Estimated by a model fitted to DFT

formula, functional, remark, work of separation [J/m²]
Pm-3m YZn(100) on Fm-3m SrS(100), surrogate r²SCAN+rVV10, this method failed a lab check: work of separation, 0.79
P4/mmm Ba2Nb5O9(001) on Pm-3m Ti3AlC(100), surrogate r²SCAN+rVV10, -, 3.48
Zr(0001)/YB6(110) stack, surrogate r²SCAN+rVV10, -, 4.28
IrSi(101)/YbPd(111) stack, surrogate r²SCAN+rVV10, -, 3.19